compound; symmetry; case; method; specific surface energy [J m-2]
K2Zn9Ag4O12; Fmmm; (110) surface; ML-r2SCAN meta-GGA; 0.81
hexagonal ZnNi; P63/mmc, no. 194; (0001) facet; ML-r2SCAN+rVV10; 1.81
AgPdSi; P213; (100) surface; ML-r2SCAN meta-GGA; 0.90
Na2In2TeS3; C2; (100) surface; ML-r2SCAN meta-GGA; 0.43
orthorhombic Be5SiC2N2; Pmmn, no. 59; (0 2 1) facet; ML-r2SCAN meta-GGA; 1.52
VCo3Ni4; I4/mmm; (001) surface; ML-r2SCAN meta-GGA; 2.63
tetragonal Ti3Zn2Ga; P4/mmm, no. 123; (0 0 1) facet; ML-r2SCAN+rVV10; 2.19
YIr3B2; P6/mmm; (10-10) surface; ML-r2SCAN meta-GGA; 2.26
orthorhombic ZnFe2Cu2Ag; Imm2, no. 44; (0 0 1) facet; ML-r2SCAN meta-GGA; 1.34
rhombohedral Zr2PTe2; R-3m, no. 166; (0001) facet; ML-r2SCAN+D4; 0.13
monoclinic BaCaFeF7; P21/c, no. 14; (1 1 0) facet; ML-r2SCAN+U; 0.49
W3MnCu4B4; Pm; (13-1) surface; ML-r2SCAN meta-GGA; 2.59